ZnCr4CoF18 in Imm2 by ML-r²SCAN+U shifted to the HSE06 gap -> νd 14